Machine-learning estimates, not calculations

Calculations on tetragonal Hf2Si (101) on top of cubic LaMg2 (110) with ML-predicted r2SCAN+rVV10 yield a work of separation of 2.3 J/m². With ML-predicted r2SCAN+rVV10, we obtain for cubic VN (100) on top of rhombohedral AgScO2 (01-12) (remark: this method failed a lab check: work of separation) a work of separation of 1.2 J/m².